Estimated by a model fitted to DFT

Crystal, Functional, Remark, Work of separation [J/m²]
film of ScS(100) (Fm-3m) on Bi2Ir2O7(111) (Fd-3m), estimated r2SCAN+rVV10, -, 3.12
film of TiO2(101) (I41/amd) on AlP(111)A (F-43m), estimated r2SCAN+rVV10, -, 1.16
film of YSi2(11-20) (P6/mmm) on CaAgAs(0001) (P-62m), estimated r2SCAN+rVV10, this method failed a lab check: work of separation, 0.82
Pnma Sb2Se3(100) on P21/m Bi2In4S9(001), estimated r2SCAN+rVV10, -, 0.45
R-3m LiPb(10-11) on Pnma Co2Si(101), estimated r2SCAN+rVV10, -, 2.24
film of Pd4S(100) (P-421c) on Re(0001) (P63/mmc), estimated r2SCAN+rVV10, -, 4.15
film of ThTe(100) (Pm-3m) on Cr2AlC(0001) (P63/mmc), estimated r2SCAN+rVV10, -, 3.9
P63/mmc Zn(10-10) on C2/c Cu6Sn5(110), estimated r2SCAN+rVV10, -, 1.74